Estimates, from a fitted model

# ML-estimated thermal conductivity [W m⁻¹ K⁻¹]; ML-estimated volume per atom V₀ [Å³ per atom]; ML-estimated formation enthalpy [eV/atom]; ML-estimated melting point [K]
intermetallic HfNiBi: 12, 19.28, -0.41, 1570
GdAl2P2ClO9: 3.0, 14.34, -3.11, 1572
LiAgO: 2.9, 13.66, -1.09, 1053
Ti$_{2}$NiP (titanium nickel phosphide): 14, 13.78, -1.00, 1946
GdNi$_{4}$B$_{3}$O$_{10}$: 4.2, 9.66, -2.24, 1686
SmCuGe$_{2}$ (samarium copper germanide): 17, 18.76, -0.62, 1298
Al$_{2}$Se$_{5}$ (aluminum selenide): 1.2, 25.3, -0.75, 974
GaAs$_{0.38}$P$_{0.62}$: 25, 21.1, -0.48, 1504